Crystal  Space group  Theory  Result
cesium uranate (Cs2UO4)  I4/mmm  ML-r²SCAN  energy offset ΔE to the next same-spin valence band 0.221 eV
Ca3TiO4Cl2  P21/c  ML-r2SCAN+SOC  VB spin splitting 0.00 meV